La4C2N5 in C2/m, monoclinic, (20-1) slab by an ML model of the study of adsorption in HSE06 (starting from r2SCAN's structures) -> ΔE_H* (HSE06) -0.4 eV
Cr3Co in P4/mmm, tetragonal, (101) slab by ML-RPBE -> RPBE adsorption energy of C 1.0 eV